formula	theory	minimum distance across the interface d_min [Å]
CdSe(100) (F-43m) deposited on CdF2(110) (Fm-3m), lattice match 2	ML-r²SCAN+rVV10	2.3
Fm-3m SrF2(110) on Pnma SrZnO2(100)	ML-r²SCAN+rVV10	2.1
Nb2Se(100) (C2/m) deposited on GeO2(10-11) (P3_121)	ML-r²SCAN+rVV10	2.0
AlAs(110) (F-43m) deposited on ZnCr2O4(100) (Fd-3m)	ML-r²SCAN+rVV10	1.8
LiF(100) (Fm-3m) deposited on Ca2Ta2O7(110) (Fd-3m)	ML-r²SCAN+rVV10	2.0
LaZn(110) (Pm-3m) deposited on KErS2(10-14) (R-3m)	ML-r²SCAN+rVV10	2.7
LaAsTe(001) (Pnma) deposited on Nd2O2Se(01-11) (P-3m1)	ML-r²SCAN+rVV10	2.4
P-6m2 MoP(0001) on R-3m Th3N4(0001)	ML-r²SCAN+rVV10	2.1